Estimates, from a fitted model

# ML-estimated thermal conductivity [W/(cm K)]; ML-estimated mean atomic volume [Å³]
Ca3PbS3Cl, 0.0146, 24.8
Ag9Fe9S16, 0.0379, 20.4
Sr2MgP2, 0.0209, 26.8
CuGa0.88In0.12Se2, 0.0381, 22.1
Br6Se, 0.0069, 33.4
InSiSe3, 0.0132, 25.1
BiGeLiS4, 0.0087, 22.6
TaTe, 0.062, 23.8
Na2ZrS3, 0.0197, 21.1
CuH4Br2O8, 0.0144, 11.62
Fe2TlS2, 0.0171, 19.17
Sm2Te3O9, 0.0140, 15.08
Na3CoBi2, 0.0161, 26.9
tellurium(IV) bromide, 0.0054, 35.4
chromium thiochloride, 0.065, 20.0
Y0.95Ba0.05Si2, 0.233, 18.67
Tb4SnGe3O13, 0.0174, 13.71
Nb3.88Ge0.12, 0.285, 17.95
Ca1.008Mg0.984Fe0.005Mn0.0029S0.0002C2O6, 0.057, 10.60
Ga2Se, 0.136, 21.4
NaAl0.85Fe0.15F4, 0.0339, 12.21
P6Zn4ON12 (space group I-43m), 0.091, 11.27
Sb6Se, 0.056, 29.5
Na5TlO4 (space group P42/nmc), 0.0342, 14.96
Ag12As4S13, 0.00332, 21.1
Tb1.9Ni0.1O3, 0.0428, 14.87
Na3Tb2I6Br3, 0.0051, 37.1
P2CoS, 0.166, 14.56
Ca3Ga2P6Zn3, 0.0341, 20.2
BaFPbS3Sb, 0.0067, 25.5
BaAl2GeSe6, 0.0069, 26.6
As0.48Bi0.52SeBr, 0.0067, 27.8